According to ML-HSE06, Bi2ZnF8 in C2/m has an estimated band gap of 5.89 eV.
According to ML-HSE06, In17Co6Ge3Sb5 in Cmmm has an estimated band gap of 0.00 eV.
According to ML-HSE06, Ca6YGe3B5O21 in P1 has an estimated band gap of 6.26 eV.
At the ML-DD-r2SCANH level, Si4Al4Se7N4H2 in P-1 shows an estimated band gap of 4.07 eV.
According to ML-HSE06, Rb2Ag4Se3 in C2/m has an estimated band gap of 0.57 eV.
According to ML-HSE06, Sr14TiSb7Te4Se3 in C2/c has an estimated band gap of 1.19 eV.
At the ML-HSE06 level, Ag4WS5 in I4 shows an estimated band gap of 0.48 eV.
At the ML-HSE06 level, BiTa3O9 in P21/m shows an estimated band gap of 4.28 eV.
At the ML-DD-RSH-CAM with spin-orbit coupling level, In4Cu6Si2Se13 in Cmc21 shows an estimated band gap of 1.47 eV.
At the ML-HSE06 level, Zn4HfN4 in R-3m shows an estimated band gap of 1.38 eV.
At the ML-HSE06 level, Cs2KInF6 in Fm-3m shows an estimated band gap of 7.87 eV.
At the ML-HSE06 level, NaGeB6 in Cmcm shows an estimated band gap of 2.92 eV.
At the ML-G0W0 with spin-orbit coupling level, LaBeBiS4 in Cmce shows an estimated band gap of 1.95 eV.
According to ML-HSE06, Ac2La9As6PbSe4 in P4mm has an estimated band gap of 0.00 eV.
According to ML-HSE06, Cu2Be2GeO5 in Cmc21 has an estimated band gap of 2.18 eV.
According to ML-DD-r2SCANH with spin-orbit coupling, K3YSc2S6 in C2/m has an estimated band gap of 3.62 eV.